Properties predicted by machine learning for real and hypothetical materials (not calculations)

Co2 Ga1 Ta2 (P4/mbm, #127) by ML-r2SCAN meta-GGA → mean imaginary part of the interband dielectric function from 800 to 2500 nm 34.7
Cd4 Mg1 Pd1 Sb4 (P-1, #2) by ML-r2SCAN meta-GGA → mean imaginary part of the interband dielectric function from 800 to 2500 nm 16.3
Sc2Pd2In3 (C2/m) by ML-r2SCAN meta-GGA → mean imaginary part of the interband dielectric function from 800 to 2500 nm 37.7
Re4Al3 (I4/m) by ML-r2SCAN meta-GGA → mean imaginary part of the interband dielectric function from 800 to 2500 nm 18.0
Ba2 Cu1 P1 Pt6 (R-3m, #166) by ML-r2SCAN meta-GGA → mean imaginary part of the interband dielectric function from 800 to 2500 nm 28.9
Sc2 Si3 W3 (Amm2, #38) by ML-r2SCAN meta-GGA → mean imaginary part of the interband dielectric function from 800 to 2500 nm 35.1
Sr2Co3Sb2 (C2/m) by ML-r2SCAN meta-GGA → mean imaginary part of the interband dielectric function from 800 to 2500 nm 17.4
Al7 Au5 (Pm, #6) by ML-r2SCAN meta-GGA → mean imaginary part of the interband dielectric function from 800 to 2500 nm 43.6
Au1 Ba2 Sr1 (Pnna, #52) by ML-r2SCAN meta-GGA → mean imaginary part of the interband dielectric function from 800 to 2500 nm 28.4
Mn3 Sc1 Zn2 (P6<sub>3</sub>/mmc, #194) by ML-r2SCAN meta-GGA → mean imaginary part of the interband dielectric function from 800 to 2500 nm 39.0
Ce3 O8 U1 (R-3m, #166) by ML-r²SCAN+U → mean imaginary part of the interband dielectric function from 800 to 2500 nm 1.3
Al1 Cu2 I1 (Fm-3m, #225) by ML-r2SCAN meta-GGA → mean imaginary part of the interband dielectric function from 800 to 2500 nm 14.0
Al3 Ga8 Ti3 Zn2 (Pmna, #53) by ML-r2SCAN meta-GGA → mean imaginary part of the interband dielectric function from 800 to 2500 nm 39.5
Al4 Mn4 Y3 (Immm, #71) by ML-r2SCAN meta-GGA → mean imaginary part of the interband dielectric function from 800 to 2500 nm 35.1
Ho3 N2 Se1 (P6<sub>3</sub>/mmc, #194) by ML-r2SCAN meta-GGA → mean imaginary part of the interband dielectric function from 800 to 2500 nm 8.5
Fe1 Mn2 Sc5 (I4/mmm, #139) by ML-r2SCAN meta-GGA → mean imaginary part of the interband dielectric function from 800 to 2500 nm 31.3
C1 Ni1 Pt1 W3 (P2<sub>1</sub>3, #198) by ML-r2SCAN meta-GGA → mean imaginary part of the interband dielectric function from 800 to 2500 nm 60.5
Ge1 Ir1 Se4 (C2/m, #12) by ML-r²SCAN+rVV10 → mean imaginary part of the interband dielectric function from 800 to 2500 nm 11.7
Pd6PCd (C2/c) by ML-r2SCAN meta-GGA → mean imaginary part of the interband dielectric function from 800 to 2500 nm 38.5
Ag6 Cu9 Pd18 Ti2 (Pmn2<sub>1</sub>, #31) by ML-r2SCAN meta-GGA → mean imaginary part of the interband dielectric function from 800 to 2500 nm 49.5
Ag4 Ga16 Sc15 Y5 (P4/mmm, #123) by ML-r2SCAN meta-GGA → mean imaginary part of the interband dielectric function from 800 to 2500 nm 37.6
Ge1 Lu1 Ni1 Rh1 (F-43m, #216) by ML-r2SCAN meta-GGA → mean imaginary part of the interband dielectric function from 800 to 2500 nm 29.9
La2AlZn (Amm2) by ML-r2SCAN meta-GGA → mean imaginary part of the interband dielectric function from 800 to 2500 nm 38.1
Co9 Ho1 Si4 (I4/mcm, #140) by ML-r2SCAN meta-GGA → mean imaginary part of the interband dielectric function from 800 to 2500 nm 43.1
Ga1 Ge2 In3 Y3 (P-62m, #189) by ML-r2SCAN meta-GGA → mean imaginary part of the interband dielectric function from 800 to 2500 nm 39.6
La4AgZn3 (P4/mmm) by ML-r2SCAN meta-GGA → mean imaginary part of the interband dielectric function from 800 to 2500 nm 33.7
Au1 Pd1 Sc2 (P4/mmm, #123) by ML-r2SCAN meta-GGA → mean imaginary part of the interband dielectric function from 800 to 2500 nm 7.9
Ca23 Sr6 (Fm-3m, #225) by ML-r2SCAN meta-GGA → mean imaginary part of the interband dielectric function from 800 to 2500 nm 24.8
TiZr3Ga2C2 (P3m1) by ML-r2SCAN meta-GGA → mean imaginary part of the interband dielectric function from 800 to 2500 nm 23.6
Mg4 Sc1 (Amm2, #38) by ML-r2SCAN meta-GGA → mean imaginary part of the interband dielectric function from 800 to 2500 nm 55.3
antiperovskite Ho<sub>3</sub>InN by ML-r2SCAN meta-GGA → mean imaginary part of the interband dielectric function from 800 to 2500 nm 3.6
Ca24 Ni3 Pd2 Rh4 (F-43m, #216) by ML-r2SCAN meta-GGA → mean imaginary part of the interband dielectric function from 800 to 2500 nm 33.7